Estimated by a model fitted to DFT

* m-ZrO2, Nb substituting for Zr immediately neighbouring Ta occupying one Zr site: estimated HSE06 (remark: shallow levels aren't counted) energy of the +1/0 transition above the valence band top 4.23 eV
* wurtzite AlN (P63mc), extra H atom between lattice sites next to K on the Al sublattice: estimated HSE06 (remark: shallow levels aren't counted) ε(0/-1) above the valence band maximum 1.39 eV
* anatase (TiO2), Al on the Ti site paired with substitutional W on the Ti sublattice: estimated HSE06 (remark: shallow levels aren't counted) ε(+3/+2) above the valence band maximum 0.5 eV
* HfZrO4 (Pc), nearest-neighbour configuration of one La atom in place of a host Zr atom and a single Be atom replacing Hf, an ordered alloy: ML-predicted HSE06 (remark: shallow levels aren't counted) location of ε(+1/0) above the valence band edge 0.79 eV
* c-BAs, Sn on B's site next to interstitial Li: ML-predicted HSE06 (remark: shallow levels aren't counted) +2/0 level, VBM-referenced 1.61 eV
* zinc-blende GaP (F-43m), nearest-neighbor pair of an oxygen interstitial and rhenium on the gallium site: ML-predicted HSE06 (remark: shallow levels aren't counted) +1/0 thermodynamic level (from VBM) 0.9 eV
* wurtzite ZnO, P substituting for O paired with S in place of one O atom: ML-estimated HSE06 (remark: shallow levels aren't counted) +1/0 thermodynamic level (from VBM) 1.33 eV
* rock-salt MgO, single O interstitial adjacent to B at a site normally held by Mg: ML-predicted HSE06 (remark: shallow levels aren't counted) ε(+2/+1) above the valence band maximum 0.72 eV
* hafnon, HfSiO4, beryllium replacing a hafnium atom paired with substitutional niobium on the silicon sublattice: surrogate HSE06 (remark: shallow levels aren't counted) transition level above valence band (-1/-2) 5.36 eV
* β-Ga2O3, Sn-on-Ga substitution directly beside one N atom in an interstitial position: ML-HSE06 (remark: shallow levels aren't counted) transition level for +3/+2 relative to the VBM 0.86 eV
* monoclinic HfO2, Ti occupying one Hf site next to interstitial Fe: ML-HSE06 (remark: shallow levels aren't counted) +2/+1 thermodynamic level (from VBM) 2.51 eV
* 4H-SiC (P63mc), Sb at a Si site next to interstitial Co: ML-HSE06 (remark: shallow levels aren't counted) thermodynamic +1/0 level above the valence band 2.46 eV
* fluorite CaF2, Li on the Ca site next to a Mn atom at an interstitial site: ML-HSE06 (remark: shallow levels aren't counted) transition level above valence band (+1/0) 4.95 eV
* h-BN, Cr interstitial with one Si atom in place of a host B atom as its nearest neighbour: ML-predicted HSE06 (remark: shallow levels aren't counted) transition level above valence band (+2/+1) 1.22 eV
* α-quartz SiO2, phosphorus substituting for oxygen next to a lithium atom at an interstitial site: estimated HSE06 (remark: shallow levels aren't counted) thermodynamic charge transition level (0/-2) from the valence band 7.44 eV
* hexagonal GaN, nearest-neighbour pair of a vacancy left by a missing N atom and an interstitial C atom: surrogate HSE06 (remark: shallow levels aren't counted) energy of the +1/0 transition above the valence band top 2.32 eV
* bixbyite In2O3, N on O's site next to interstitial K: surrogate HSE06 (remark: shallow levels aren't counted) +1/0 ionization level above the VBM 1.45 eV
* diamond, Cl interstitial beside a Ge atom occupying a C site: ML-predicted HSE06 (remark: shallow levels aren't counted) location of ε(+1/0) above the valence band edge 2.88 eV
* InGaZnO4 (P2/m), Mn substituting for In paired with one Se atom in place of a host O atom at nearest-neighbour distance, an ordered alloy: estimated HSE06 (remark: shallow levels aren't counted) transition level above valence band (+3/+2) 0.33 eV
* zinc-blende SiGe (F-43m), nearest-neighbour configuration of Sn occupying one Ge site and H on the Si sublattice, an ordered alloy: ML-predicted HSE06 (remark: shallow levels aren't counted) thermodynamic charge transition level (-2/-3) from the valence band 0.96 eV
* diamond cubic Si (Fd-3m), one La atom in place of a host Si atom and Sc at a site normally held by Si side by side: ML-predicted HSE06 (remark: shallow levels aren't counted) +1/0 level relative to the VBM 0.43 eV
* cubic Y2O3 (Ia-3), single K interstitial and the Ni_Y substitutional defect side by side: ML-HSE06 (remark: shallow levels aren't counted) transition level above valence band (+2/+1) 0.61 eV
* bulk 2H-WSe2, lithium substituting for tungsten next to a tungsten interstitial: ML-predicted HSE06 (remark: shallow levels aren't counted) ε(+1/0) − E_V 0.25 eV
* wurtzite BeO, Cu on Be's site next to Se on O's site: ML-HSE06 (remark: shallow levels aren't counted) 0/-1 level relative to the VBM 4.36 eV
* zinc-blende AlAs, complex of Te in place of one As atom and a Co interstitial: surrogate HSE06 (remark: shallow levels aren't counted) location of ε(+1/0) above the valence band edge 1.98 eV
* β-Si3N4 (P63/m), Ga substituting for Si paired with a Fe_i interstitial: estimated HSE06 (remark: shallow levels aren't counted) +1/0 level relative to the VBM 1.37 eV
* zinc-blende InP, Se atom occupying a P site paired with a Mn atom at an interstitial site: ML-estimated HSE06 (remark: shallow levels aren't counted) energy of the +2/+1 transition above the valence band top 0.65 eV
* CuAu-I ordered InGaAs2 (P-4m2), V_Ga defect adjacent to Al at a site normally held by Ga, an ordered alloy: ML-estimated HSE06 (remark: shallow levels aren't counted) thermodynamic -1/-2 level above the valence band 0.31 eV
* zinc-blende GaAs, nearest-neighbor pair of Sr replacing a Ga atom and Cu substituting for Ga: ML-predicted HSE06 (remark: shallow levels aren't counted) 0/-1 charge-state transition energy above the VBM 0.26 eV
* α-Al2O3, Ca-on-Al substitution with a single K atom replacing Al as its nearest neighbour: surrogate HSE06 (remark: shallow levels aren't counted) thermodynamic +1/0 level above the valence band 0.76 eV
* bulk 2H-MoS2, vacant Mo site beside Nb at a Mo site: ML-estimated HSE06 (remark: shallow levels aren't counted) location of ε(-2/-3) above the valence band edge 1.21 eV
* quartz-type GeO2, Ag on Ge's site next to Sb on Ge's site: ML-HSE06 (remark: shallow levels aren't counted) ε(0/-1) − E_V 2.51 eV